Machine-learning estimates, not calculations

1. bixbyite In2O3, Zr–K defect pair (Zr_{In}–K_{i}): ML-predicted HSE pair binding energy (Zr_{In}^{+} + K_{i}^{+} ⇌ (Zr_{In}-K_{i})^{2+}, isolated defects minus complex) -0.3 eV
2. tetragonal HfSiO4 in I41/amd, C–Zr defect pair (CO–ZrHf): ML-estimated HSE pair binding energy (neutral defects, isolated defects minus complex) 0.18 eV
3. wurtzite AlN in P63mc, Li–Mn defect pair (LiAl–MnAl): estimated HSE pair binding energy (neutral defects, isolated defects minus complex) 1.6 eV
4. wurtzite GaN in P63mc, Ta–Ta defect pair (TaGa–TaGa): ML-estimated HSE (remark: shallow levels aren't counted) charge-state transition level (+/0) referenced to the VBM 2.89 eV
5. cubic diamond (C), Bi–C defect pair (Bi_{C}–C_{i}): ML-predicted HSE (remark: shallow levels aren't counted) charge-state transition level (0/−) referenced to the VBM 3.54 eV
6. zinc-blende GaAs in F-43m, Sn–N defect pair (Sn_{Ga}–N_{i}): ML-HSE pair binding energy (neutral defects, isolated defects minus complex) 1.19 eV
7. α-Al2O3 in R-3c, interstitial C next to interstitial N: ML-estimated HSE pair binding energy (C_{i}^{4+} + N_{i}^{2+} ⇌ (C_{i}-N_{i})^{6+}, isolated defects minus complex) -2.02 eV
8. cubic ZnTe in F-43m, C–vacancy defect pair (CTe–VZn): ML-HSE pair binding energy (C_{Te}^{0} + V_{Zn}^{-} ⇌ (C_{Te}-V_{Zn})^{-}, isolated defects minus complex) 0.5 eV
9. 4H-SiC, C–Ta defect pair (CSi–TaSi): surrogate HSE pair binding energy (C_{Si}^{0} + Ta_{Si}^{+} ⇌ (C_{Si}-Ta_{Si})^{+}, isolated defects minus complex) 0.18 eV
10. tetragonal SnO2 in P42/mnm, Fe interstitial migration, rutile, q=+2: estimated r²SCAN migration barrier 0.42 eV
11. monoclinic HfZrO4 in Pc, N–vacancy defect pair (NO–VZr), chemically ordered alloy: ML-estimated HSE pair binding energy (N_{O}^{-} + V_{Zr}^{2-} ⇌ (N_{O}-V_{Zr})^{3-}, isolated defects minus complex) 1.53 eV
12. h-BN in P63/mmc, In on B's site next to Lu on B's site: ML-estimated HSE pair binding energy (neutral defects, isolated defects minus complex) 0.36 eV
13. monoclinic HfO2 in P21/c, Sn on Hf's site next to interstitial H: estimated HSE (remark: shallow levels aren't counted) charge-state transition level (+/−) under the CBM 1.79 eV
14. alpha-quartz SiO2 in P3221, I on O's site next to interstitial Cu: ML-predicted HSE pair binding energy (I_{O}^{+} + Cu_{i}^{-} ⇌ (I_{O}-Cu_{i})^{0}, isolated defects minus complex) 2.54 eV
15. diamond cubic Si in Fd-3m, Pd on Si's site next to interstitial F: surrogate HSE (remark: shallow levels aren't counted) charge-state transition level (0/−) referenced to the VBM 0.87 eV
16. m-ZrO2, Ga–vacancy defect pair (GaZr–VZr): ML-estimated HSE (remark: shallow levels aren't counted) charge-state transition level (−/3−) referenced to the VBM 2.08 eV